All results below come from a machine-learned surrogate that estimates what the named method would give; none is a calculation or measurement. Some random noise has been added.

In this work, the interface segregation energy for the Fe_i defect at the junction of Hf and Si(110) (remark: an idealized interface) at the estimated r2SCAN level is about -2.6 eV.
For the segregation energy (negative when the best interface site is more stable than a site inside the semiconductor) for substitutional Mg on the Si site where RhGa (relaxed from COD 1540930) meets Si(111) (remark: an idealized interface), the estimated r2SCAN value is -3.3 eV.
Density functional theory with estimated r2SCAN puts the solute segregation energy (energy with the dopant at its preferred interface site less that with it in the semiconductor) for the Hf interstitial placed at the VRh-on-Ge(001) interface (remark: an idealized interface) at -3.2 eV.
If estimated r2SCAN is used for P occupying one Si site located at the Si(111)/Hf3Si2 (U3Si2 type) boundary (remark: an idealized interface), the resulting interface segregation energy is about -0.6 eV.
In estimated r2SCAN, the interfacial segregation energy (energy at the preferred interface site, taking the semiconductor interior as zero) associated with interstitial Co in the interfacial region of amorphous Zr0.6Tm0.4O1.54N0.17/Si(001) (remark: an idealized interface; a learned potential made the glass) is -2.9 eV.
We consider the Li/SiGe(001) heterointerface hosting C occupying one Si site (remark: an idealized interface), for which the estimated r2SCAN segregation energy (best interface site versus semiconductor bulk, negative values favour pile-up) is about -0.99 eV.
Entry for the Ni3Ge (Cu3Au type)/Si(110) interface with Al on a host lattice site (remark: an idealized interface): estimated r2SCAN bulk-to-interface transfer energy (dopant energy at the best interface site minus that in the semiconductor) = -1.2 eV.
Question: For one Mo atom in an interstitial position placed at the Nb3In-on-Si(111) interface (remark: an idealized interface), what is the interfacial dopant segregation energy in estimated r2SCAN? Answer: -2.8 eV.
With exchange and correlation described by estimated r2SCAN, the dopant segregation energy (positive if the dopant prefers the semiconductor interior to every interface site) for the S_i defect at the plane of contact between Yb and Ge(110) (remark: an idealized interface) is -4.56 eV.
When one F atom in an interstitial position at the ScPt3/Ge(001) interface (remark: an idealized interface) is treated with estimated r2SCAN, the segregation energy (final minus initial energy as the dopant leaves the semiconductor interior for the best interface site) is -0.71 eV.
The estimated r2SCAN data give the segregation energy (energy change on moving the dopant from inside the semiconductor to its most stable interface site) for the Te-on-Si substitution at the Si(001) face beneath a layer of CaPb3 (remark: an idealized interface) as -2.03 eV.
Method: estimated r2SCAN; property: dopant segregation energy; structure: interstitial vanadium at an interface site in the TiSi2/Ge(111) stack (remark: an idealized interface); value: -4.12 eV.
Density functional theory with estimated r2SCAN puts the segregation energy for a single Sc interstitial at an interface site in the Y/Si(001) stack (remark: an idealized interface) at about -1.7 eV.
